Machine-learning estimates, not calculations

{"compound": "tetragonal Sn (100) with a tetragonal VNi3 (112) overlayer", "method": "estimated r2SCAN+rVV10", "ideal work of separation [J/m2]": 2.95}
{"compound": "Fm-3m CaO(100) on Fm-3m KBr(100)", "method": "estimated r2SCAN+rVV10", "ideal work of separation [J/m2]": 0.32}
{"compound": "Cu(001) on GeO2(110) (rutile structure)", "method": "estimated r2SCAN+rVV10", "remark": "this method failed a lab check: a work of adhesion's change between two substrates", "ideal work of separation [J/m2]": 1.48}
{"compound": "trigonal SrGeTeO6 (0001) with a hexagonal Ti2AlN (0001) overlayer", "method": "estimated r2SCAN+rVV10", "remark": "this method failed a lab check: work of separation", "ideal work of separation [J/m2]": 0.52}
{"compound": "TiAl (101) deposited on NbSi2 (0001) (C40 structure)", "method": "estimated r2SCAN+rVV10", "remark": "this method has passed no lab check, and failed one on pairs that react", "ideal work of separation [J/m2]": 4.11}
{"compound": "CuZn(110) on HfO2(101) (tetragonal zirconia structure)", "method": "estimated r2SCAN+rVV10", "remark": "this method failed a lab check: a work of adhesion's change between two substrates", "ideal work of separation [J/m2]": 0.73}
{"compound": "Mo (110) deposited on Si3N4 (0001) (α-silicon nitride structure)", "method": "estimated r2SCAN+rVV10", "remark": "this method failed its lab check", "ideal work of separation [J/m2]": 3.07}
{"compound": "cubic GeTe (110) with a cubic Co (111) overlayer", "method": "estimated r2SCAN+rVV10", "remark": "this method failed a lab check: work of separation", "ideal work of separation [J/m2]": 1.9}